{"formula": "RbSb(AsO4)2", "sg": "C2/m, #12", "xc": "ML-r2SCAN", "bandgap pressure coefficient α_P [meV/GPa]": 47}